Compound & Symmetry & Functional & γ_surf [J/m2] \\
\hline
silver selenogallate(1 1 0) surface & I-42d & ML-DFT-r2SCAN & 0.35 \\